Machine-learning estimates, not calculations

| formula | space group | system | method | remark | result |
|---|---|---|---|---|---|
| cubic Sc2O3 | Ia-3 | (Be_i + Y_Sc) complex | estimated DFT-HSE06 | - | pairing energy (> 0 is attractive) for E_F = E_v + E_g/2 0.08 eV |
| h-BN | - | (V_N + W_B) complex | estimated DFT-HSE06 | shallow levels aren't counted | trap depth E_c − E_t (+/0) 2.53 eV |
| cubic Cu2O | Pn-3m | (As_Cu + Al_Cu) complex | ML-estimated DFT-HSE06 | - | pairing energy (> 0 is attractive) for (Al_Cu-As_Cu)[0] formed from Al_Cu[0] + As_Cu[0] 0.22 eV |
| m-HfO2 | - | (W_Hf + C_O) complex | ML-DFT-HSE06 | shallow levels aren't counted | trap level E_t − E_v (4+/0) 2.34 eV |
| zinc-blende GaAs | F-43m | Ti on Ga's site next to interstitial H | surrogate DFT-HSE06 | shallow levels aren't counted | trap level E_t − E_v (2+/+) 0.24 eV |
| monoclinic ZrO2 | - | interstitial vanadium atom next to an interstitial Cl atom | ML-DFT-HSE06 | - | pairing energy (> 0 is attractive) for (Cl_i-vanadium_i)[2-] formed from Cl_i[-] + vanadium_i[-] 0.41 eV |
| monoclinic InGaZnO4 | P2/m | (H_i + Ca_Zn) complex, alloy in an ordered configuration | ML-predicted DFT-HSE06 | - | pairing energy (> 0 is attractive) for (Ca_Zn-H_i)[+] formed from Ca_Zn[0] + H_i[+] 0.18 eV |
| β-Ga2O3 | C2/m | (Zn_Ga + Ba_Ga) complex | surrogate DFT-HSE06 | - | pairing energy (> 0 is attractive) for Fermi level at the host's own trapped hole's level 0.24 eV |
| beta-Si3N4 | - | (Ti_Si + Ca_Si) complex | surrogate DFT-HSE06 | - | pairing energy (> 0 is attractive) for p-type limit, E_F = E_v 0.48 eV |
| monoclinic HfZrO4 | Pc | (Lu_Hf + Li_Zr) complex, alloy in an ordered configuration | ML-DFT-HSE06 | - | pairing energy (> 0 is attractive) for E_F = E_v + E_g/2 -0.35 eV |
| quartz (SiO2) | P3_221 | (Hf_Si + Fe_Si) complex | surrogate DFT-HSE06 | - | pairing energy (> 0 is attractive) for E_F = E_v + E_g/2 -0.01 eV |
| cubic Y2O3 | - | (Zr_Y + Ga_Y) complex | estimated DFT-HSE06 | shallow levels aren't counted | trap level E_t − E_v (+/-) 4.76 eV |